{"compound": "Ba₂CaTe₃", "space_group": "P-3m1", "method": "ML-r2SCAN+rVV10", "estimated volume deformation potential of the band gap a_V [eV]": 2.42}
{"compound": "CsTiSnHS₅", "space_group": "P-1", "method": "ML-DFT-r2SCAN", "estimated volume deformation potential of the band gap a_V [eV]": 0.76}
{"compound": "AgMg2AlTe4", "space_group": "I-42m", "method": "ML-r2SCAN+rVV10", "estimated volume deformation potential of the band gap a_V [eV]": -4.15}
{"compound": "SrAl₂Te₄", "space_group": "P4/nbm", "method": "ML-DFT-r2SCAN", "estimated volume deformation potential of the band gap a_V [eV]": 0.88}
{"compound": "C₁₀H₁₄Cl₂TiN₂O₂", "space_group": "P-1", "method": "ML-r2SCAN+rVV10", "estimated volume deformation potential of the band gap a_V [eV]": 0.73}
{"compound": "K₂Ti(IO₃)₆", "space_group": "R-3", "method": "ML-DFT-r2SCAN", "estimated volume deformation potential of the band gap a_V [eV]": 1.05}
{"compound": "GaAlP2S8", "space_group": "P222", "method": "ML-r2SCAN+rVV10", "estimated volume deformation potential of the band gap a_V [eV]": -0.03}
{"compound": "TeOF₂", "space_group": "P2₁", "method": "ML-DFT-r2SCAN", "estimated volume deformation potential of the band gap a_V [eV]": 1.04}
{"compound": "(H₃O)₂KScF₆", "space_group": "Pa-3", "method": "ML-DFT-r2SCAN", "estimated volume deformation potential of the band gap a_V [eV]": -2.25}
{"compound": "Ba₃OCl₄", "space_group": "P2₁3", "method": "ML-DFT-r2SCAN", "estimated volume deformation potential of the band gap a_V [eV]": -1.90}
{"compound": "Ag₆(TeF₆)(F₂)", "space_group": "R-3", "method": "ML-DFT-r2SCAN", "estimated volume deformation potential of the band gap a_V [eV]": 0.22}
{"compound": "Al₂Ga₃O₈", "space_group": "P-1", "method": "ML-r2SCAN+U", "estimated volume deformation potential of the band gap a_V [eV]": -1.68}
{"compound": "K₈Zn₈AsP₇", "space_group": "P3₁21", "method": "ML-DFT-r2SCAN", "estimated volume deformation potential of the band gap a_V [eV]": -3.92}
{"compound": "praseodymium orthotantalate", "space_group": "P2/c", "method": "ML-DFT-r2SCAN", "remark": "4f levels left out", "estimated volume deformation potential of the band gap a_V [eV]": -1.22}
{"compound": "MnCr₂Se₃O₁₂F₃", "space_group": "P312", "method": "ML-r2SCAN+U", "estimated volume deformation potential of the band gap a_V [eV]": 0.53}
{"compound": "Ba₂Ca₂As₂O", "space_group": "I4/mmm", "method": "ML-r2SCAN+rVV10", "estimated volume deformation potential of the band gap a_V [eV]": 2.40}
{"compound": "Y₂CrSbO₇", "space_group": "Imma", "method": "ML-r2SCAN+U", "estimated volume deformation potential of the band gap a_V [eV]": -2.92}
{"compound": "Rb9Ca6TbH24", "space_group": "Pmmn", "method": "ML-DFT-r2SCAN", "remark": "4f levels left out", "estimated volume deformation potential of the band gap a_V [eV]": 0.01}
{"compound": "Na₈Mg₄Mo₂Se₁₃S", "space_group": "P1", "method": "ML-DFT-r2SCAN", "estimated volume deformation potential of the band gap a_V [eV]": 0.57}
{"compound": "Bi₂TiTe₄", "space_group": "C2/m", "method": "ML-r2SCAN+rVV10", "estimated volume deformation potential of the band gap a_V [eV]": 1.51}
{"compound": "Sc₂TiCo₃O₈", "space_group": "R-3m", "method": "ML-r2SCAN+U", "estimated volume deformation potential of the band gap a_V [eV]": 1.98}
{"compound": "Ti₆Mn₅Nb₂TeO₂₄", "space_group": "Cmmm", "method": "ML-r2SCAN+U", "estimated volume deformation potential of the band gap a_V [eV]": 2.13}
{"compound": "Si₁₂H₁₂HoLiO₁₂", "space_group": "C222₁", "method": "ML-r2SCAN+rVV10", "remark": "4f levels left out", "estimated volume deformation potential of the band gap a_V [eV]": 2.96}